Compound  Space group  Case  Method  Remark  Result
P$_{2}$O$_{5}$  C2/m, #12  migration of the oxygen vacancy, ion charge: -2, path: the easiest  ML-HSE06 on a learned potential's paths  -  activation barrier for hopping 0.85 eV
SnTaNbO6  Cc  -  ML-DFT-HSE06  -  estimated band-gap energy 3.10 eV
Rb$_{2}$LaPuSe$_{4}$  P2/m, #10  -  ML-DFT-HSE06  -  estimated band-gap energy 2.20 eV
LaCuO$_{2}$  R-3m, #166  magnesium at the copper position (Mg$_{Cu}$)  ML-r²SCAN with HSE06 band edges  further charges may be stable  charge-state transition level (-1/0) referenced to the VBM 2.87 eV
Pt2In2O7  Fd-3m  -  ML-DFT-r2SCAN  -  hole effective mass m$_{h}$* 2.18 m₀
PtTe$_{2}$(0001)/PdSe(001) interface  -  -  ML-r²SCAN+rVV10  this method failed a lab check  W$_{sep}$ 0.83 J/m²
Ca$_{2}$MgRh$_{2}$  Immm, #71  -  ML-DFT-r2SCAN  -  ρ(300 K) 11.6 μΩ cm
Pd$_{2}$Ga/Si(110) contact, with Pt segregated at the interface  -  -  ML-DFT-r2SCAN  -  interfacial energy per unit area (γ$_{int}$) 0.03 J/m²